Estimates for ideal, clean interfaces

{"formula": "NiGe(011)/TiTc(110) interface", "xc": "ML-predicted r2SCAN+rVV10", "interface separation energy [J/m2]": 3.6}